Predictions of a model fitted to DFT for real and hypothetical materials:

According to ML-r2SCAN+rVV10, P4/mmm FePt(101) on Pcca BiGaO3(001) (remark: this method failed a lab check) has a work of interfacial separation of 1.51 J/m^2.

According to ML-r2SCAN+rVV10, P63/mmc WSe2(0001) on P63/mmc MgMoN2(10-12) (remark: this method failed a lab check) has a work of interfacial separation of 0.56 J/m^2.

According to ML-r2SCAN+rVV10, a hexagonal Sc$_{5}$Si$_{3}$(10$\bar{1}$0)/cubic CdSe(110) stack (remark: this method failed a lab check) has a work of interfacial separation of 1.97 J/m^2.

At the ML-r2SCAN+rVV10 level, a rhombohedral RbErS$_{2}$(0001)/hexagonal MoTe$_{2}$(0001) stack, coincidence cell 2 (remark: this method failed a lab check) shows a work of interfacial separation of 0.22 J/m^2.

According to ML-r2SCAN+rVV10, a TiSi$_{2}$(001) [Cmcm]/hexagonal Cr$_{2}$AlC(10$\bar{1}$0) stack (remark: this method failed a lab check) has a work of interfacial separation of 2.10 J/m^2.

According to ML-r2SCAN+rVV10, a monoclinic LaTaO$_{4}$(100)/loellingite FeAs$_{2}$(001) stack (remark: this method failed a lab check) has a work of interfacial separation of 1.02 J/m^2.

According to ML-r2SCAN+rVV10, a tetragonal MnIr(112)/orthorhombic Rb$_{2}$ZnCl$_{4}$(001) stack (remark: this method failed a lab check) has a work of interfacial separation of 0.65 J/m^2.

At the ML-r2SCAN+rVV10 level, I-4 Ni3P(110) on Fm-3m YP(100) (remark: this method failed a lab check) shows a work of interfacial separation of 1.89 J/m^2.

At the ML-r2SCAN+rVV10 level, an orthorhombic Pb$_{2}$OClF(010)/cubic Cs$_{2}$GeF$_{6}$(110) stack (remark: this method failed a lab check) shows a work of interfacial separation of 0.25 J/m^2.

According to ML-r2SCAN+rVV10, a cubic ZnS(110)/rhombohedral BaTiF$_{6}$(11$\bar{2}$0) stack (remark: this method failed a lab check) has a work of interfacial separation of 0.32 J/m^2.

According to ML-r2SCAN+rVV10, a trigonal MgBr$_{2}$(0001)/SiO$_{2}$(110) [I$\bar{4}$2d] stack (remark: this method failed a lab check) has a work of interfacial separation of 0.38 J/m^2.

According to ML-r2SCAN+rVV10, an orthorhombic NiSi(001)/half-Heusler YNiSb(100) stack (remark: this method failed a lab check) has a work of interfacial separation of 2.58 J/m^2.